{"compound": "Cu1 Pt3 Zn6", "space_group": "I4/mmm", "method": "ML-r2SCAN meta-GGA", "unscreened plasma energy of free electrons [eV]": 6.45}
{"compound": "cubic KMgF3(100)/orthorhombic GeAsSe(001) stack", "method": "ML-r2SCAN+rVV10", "shortest distance across [Å]": 2.96}
{"compound": "Al2 Ga6 La3 Mg6 Sb6", "space_group": "Cm", "method": "ML-r2SCAN meta-GGA", "interband ε2 (1.5 eV)": 25.7}
{"compound": "H6 N8 O6 Pd1", "space_group": "P-1", "method": "ML-r2SCAN+rVV10 shifted to the HSE06 gap", "Abbe number": 20.1}
{"compound": "Mg5 Sc4 Zr1", "space_group": "P4/mmm", "method": "ML-r2SCAN meta-GGA", "highest plasma frequency [eV]": 3.18}
{"compound": "Co1 Y2 Zn2", "space_group": "C2/m", "method": "ML-r2SCAN meta-GGA", "Young's modulus [GPa]": 68}
{"compound": "Ca1 In1 P1 Te1", "space_group": "P6_3mc", "system": "temp. 300 K", "method": "ML-r2SCAN+rVV10", "lattice thermal conductivity (c) [W/(m K)]": 2.16}
{"compound": "Ce1 K1 O5 Ta1", "space_group": "P2_1/c", "method": "ML-r2SCAN + spin-orbit coupling", "valence spin splitting [meV]": 0.00}